Approximate values from a learned model (not calculations).

When orthorhombic FrCeAgS3 (Cmcm) is calculated with ML-r2SCAN+rVV10, the hole mass is 1.9 m_e. We ran ML-r2SCAN+D4 on the (011) surface of LiSrCl3 (Pnma) and found that its ionization potential is 7.5 eV. We ran ML-DFT (r2SCAN) on trigonal Ba3LaY3Sc2O18 (P312) (at T = 300 K) and found that its isotopically pure lattice thermal conductivity is 2.7 W/(m K). When a CuZn(110) coating on olivine-type Mg2SiO4(100) is calculated with ML-r2SCAN+rVV10 with HSE06 band edges, the electron barrier is 3.4 eV. We ran ML-DFT (r2SCAN) on a-SiO2/(C,Pm)Ox/a-HfO2 (C:Pm = 50:50 in the interlayer) (remark: a learned potential made the glass; this method failed a lab check; the HfO2 is largely crystalline) and found that its threshold shift is -0.52 V. When the CdS1−xSex (x = 0.9375)–In0.875Al0.125As0.5625Sb0.4375 heterointerface on GaSb(001) is calculated with ML-HSE06 + spin-orbit coupling (remark: this method failed a lab check), the electron barrier from the first layer into the second is 0.1 eV. When Rh3NiPt3 (C2/m) is calculated with ML-DFT (r2SCAN), the plasma frequency is 4.8 eV. When La2Hf2ZnGe4O16 (P-1) is calculated with ML-G0W0 with spin-orbit coupling, the predicted band gap is 6.1 eV.